Estimated by a model fitted to DFT

CoAl(110) on B-ended W2B(001) (CuAl2 structure) by ML-r2SCAN+rVV10 (remark: this method has passed no lab check, and failed one on pairs that react) → work of separation 4.27 J/m²
P3̄m1 CaZn₂P₂(0001) on a R3̄m GaGeTe(0001) substrate by ML-r2SCAN+rVV10 → work of separation 0.46 J/m²
Pnma ZrGe(001) on a P6₃/mmc Be(101̄0) substrate by ML-r2SCAN+rVV10 → work of separation 2.53 J/m²
F-43m ZnTe(110) on F-43m GaP(110) by ML-r2SCAN+rVV10 → work of separation 0.47 J/m²
Fm3̄m InTe(111) on a Pm3̄m ScRh₃(100) substrate by ML-r2SCAN+rVV10 → work of separation 2.73 J/m²
P4/mmm PdHg(110) on a Pm3̄m ScPt₃(111) substrate by ML-r2SCAN+rVV10 → work of separation 2.71 J/m²
Fm3̄m LaSe(100) on a F4̄3m AlP(100) substrate by ML-r2SCAN+rVV10 (remark: this method failed a lab check: work of separation) → work of separation 1.43 J/m²
P4/mmm FePt(001) on a P4₂/mnm MoO₂(001) substrate by ML-r2SCAN+rVV10 → work of separation 2.59 J/m²